crystal; space group; system; functional; result
Ba2TeS; R3m; -; ML-r2SCAN+rVV10; r2SCAN-BTE orientationally averaged lattice thermal conductivity at 300 K in the isotopically pure limit 2.6 W/(m·K)
Ga2Fe2Co2O9; P-3; -; ML-r2SCAN meta-GGA; r2SCAN-BTE orientationally averaged lattice thermal conductivity at 300 K in the isotopically pure limit 15 W/(m·K)
NaClF6; C2/m, #12; -; ML-r2SCAN meta-GGA; r2SCAN-BTE orientationally averaged lattice thermal conductivity at 300 K in the isotopically pure limit 1.3 W/(m·K)
InGa3O6; Cm, #8; -; ML-r2SCAN meta-GGA; r2SCAN-BTE orientationally averaged lattice thermal conductivity at 300 K in the isotopically pure limit 4 W/(m·K)
Bi2GeS4; R3m; at 300 K; ML-r2SCAN+rVV10; lattice thermal conductivity κ_pure of isotopically pure material 2.0 W/(m·K)
In2MgPtO6; P21/c; at 300 K; ML-r2SCAN meta-GGA; lattice thermal conductivity κ_pure of isotopically pure material 5 W/(m·K)
Ba3ZnAs2O9; P6_3/mmc, #194; 300 K; ML-r2SCAN meta-GGA; lattice thermal conductivity κ_pure of isotopically pure material 2.1 W/(m·K)
YMgAuSeO2; P3m1, #156; 300 K; ML-r2SCAN+rVV10; lattice thermal conductivity κ_pure of isotopically pure material 5 W/(m·K)
RbS2IO8; C2/m, #12; 300 K; ML-r2SCAN+U; lattice thermal conductivity κ_pure of isotopically pure material 0.9 W/(m·K)
K4CuNiTe2Se6; P1, #1; temperature: 300; ML-r2SCAN meta-GGA; r2SCAN-BTE orientationally averaged lattice thermal conductivity at 300 K in the isotopically pure limit 0.4 W/(m·K)
TlBiSi2O6; P-1, #2; 300 K; ML-r2SCAN meta-GGA; lattice thermal conductivity κ_pure of isotopically pure material 1.0 W/(m·K)
BeZnSe2; R3m; at 300 K; ML-r2SCAN+rVV10; lattice thermal conductivity κ_pure of isotopically pure material 28 W/(m·K)